# Values estimated by a neural network

Crystal  Theory  Remark  Separation work [J m-2]
film of Os(0001) on CaSnO3(001)  ML-r2SCAN+rVV10  this method failed a lab check  2.28